Machine-learning estimates, not calculations

With ML-r2SCAN+rVV10, we obtain for a Zr<sub>5</sub>Si<sub>3</sub>(10-10)/yttrium oxyfluoride (0001) stack (remark: this method failed a lab check: work of separation) an ideal work of separation of 1.04 J/m2.